## zinc (0001)/magnesium aluminate (001)
ML-r²SCAN+rVV10 with HSE06 band edges results
electron barrier: 3.15 eV

## Y4MgGeSi2 [I4/mcm], (100) surface
ML-r2SCAN results
surface energy: 1.19 J/m2

## titanium silicon carbide (0001) [P63/mmc] on a tungsten diselenide (0001) [P63/mmc] substrate
ML-r²SCAN+rVV10 results
remark: this method failed a lab check
work of separation: 1.72 J/m²

## CaLa2Al2TiO9 [P3c1], neutral O vacancy, O-rich
ML-r2SCAN results
formation energy: 6.41 eV

## amorphous Mg74Se11Te15
ML-r2SCAN results
remark: a learned potential made the glass
static dielectric constant: 13.7

## Sn [I41/amd, #141], dilute Zn dopant
ML-r2SCAN results
heat of solution from its element: 0.35 eV

## glassy P0.22Se0.78
ML-r2SCAN results
remark: a learned potential made the glass
static dielectric constant: 9.8

## BeGeN2 [Pna21], interstitial Be, in the growth that favours it most
ML-r²SCAN with HSE06 band edges results
remark: further charges may be stable
formation energy with Fermi level in mid gap: 4.22 eV

## Co2MgP (130) surface [Cmcm, #63]
ML-r2SCAN results
work function: 4.19 eV

## CaSGeNCl [Pnma, #62]
ML-r2SCAN results
hole mass: 1.75 m_e

## glassy Sn0.88Ba0.12O1.88
ML-r2SCAN results
remark: a learned potential made the glass
static dielectric constant: 14.1

## melt-quenched amorphous SiZrAlOx (Si:Zr:Al = 58:22:20)
ML-r²SCAN+rVV10 results
remark: a learned potential made the glass
density: 3.00 g/cm³